Machine-learning estimates, not calculations

estimated HSE06 predicts that the (Li$_\text{C}$–H$_\text{i}$) defect complex in 3C-CSi has a pairing energy (energy cost of separating the pair) for neutral defects of 3.27 eV.

estimated HSE06 predicts that the (Ca$_\text{Hf}$–K$_\text{Hf}$) defect complex in monoclinic HfO$_2$ (#14) has a pairing energy (energy cost of separating the pair) for (Ca$_\text{Hf}$–K$_\text{Hf}$) (q = -1) from Ca$_\text{Hf}$ (q = 0) + K$_\text{Hf}$ (q = -1) of 1.56 eV.